## HfCu$_{8}$Si$_{3}$S$_{12}$ in P1, No. 1
ML-HSE06 results
estimated VBM–CBM gap: 2.47 eV

## NH$_{4}$RbBr$_{2}$ in I4$_{1}$/amd, No. 141
ML-r²SCAN results
hole effective mass m$_{p}$*: 3.6 mₑ

## Y$_{2}$AlCu$_{3}$Ho$_{3}$ (11$\bar{2}$0) in P$\bar{6}$2m, No. 189
ML-r²SCAN results
specific surface energy: 1.23 J m-2

## Zn-doped Ni at 500 K
ML-r²SCAN results
grain boundary segregation free energy: -0.18 eV